Machine-learning estimates, not calculations

MgSiAs2 (101) [I-42d]/CaO (100) [Fm-3m] interface; ML-predicted r2SCAN+rVV10; work of separation: 0.83 J/m²
Cu (001) on W2B (101); ML-predicted r2SCAN+rVV10 (remark: this method has passed no lab check, and failed one on pairs that react); work of separation: 4.01 J/m²
Nb2B3 (010) [Cmcm]/HfRu (111) [Pm-3m] interface; ML-predicted r2SCAN+rVV10; work of separation: 4.41 J/m²
NaMgAs (001) [P4/nmm]/PdP2O6 (010) [Pmna] interface; ML-predicted r2SCAN+rVV10; work of separation: 0.96 J/m²